Estimates for ideal, clean interfaces

surrogate r2SCAN+rVV10 gives I-42m Cu2ZnSiTe4(001) on F-43m AlAs(110) an interfacial work of separation of 0.5 J/m2.